Formula, Method, Remark, Static dielectric constant
"amorphous magnesium zinc tin indium oxide (Zn/(Mg+Zn+Sn+In) = 0.26, Sn/(Mg+Zn+Sn+In) = 0.24, In/(Mg+Zn+Sn+In) = 0.18)", ML-DFT-r2SCAN, a learned potential made the glass, 14
amorphous Ge24Sb17S45Te14, ML-DFT-r2SCAN, a learned potential made the glass, 16
amorphous Fe84Mg16 oxynitride with 23% N, ML-DFT-r2SCAN, a learned potential made the glass, 15
amorphous Ca44Al43Si13 oxide, ML-DFT-r2SCAN, a learned potential made the glass, 10
amorphous Sb28Ge13B17Se42, ML-DFT-r2SCAN, a learned potential made the glass, 19
amorphous Si60P36Pr4 oxynitride with 58% N, ML-DFT-r2SCAN, a learned potential made the glass, 7.4
amorphous Al53Si47 oxynitride with 83% N, ML-DFT-r2SCAN, a learned potential made the glass, 9
"a-ZrHfON (27.4 at.% Zr, 10.1 at.% Hf, 37.5 at.% O and 25 at.% N)", ML-DFT-r2SCAN, a learned potential made the glass, 28
amorphous Zr65Zn25Mg10 oxide, ML-DFT-r2SCAN, a learned potential made the glass, 21
"a-Ge-Se-Te-Sb (25 at.% Se, 16 at.% Te and 6 at.% Sb, balance Ge)", ML-DFT-r2SCAN, a learned potential made the glass, 26
"amorphous tin gallium zinc oxide (Ga/(Sn+Ga+Zn) = 0.41, Zn/(Sn+Ga+Zn) = 0.09)", ML-DFT-r2SCAN, a learned potential made the glass, 14
amorphous Si48Zn43Zr9 oxynitride with 64% N, ML-DFT-r2SCAN, a learned potential made the glass, 12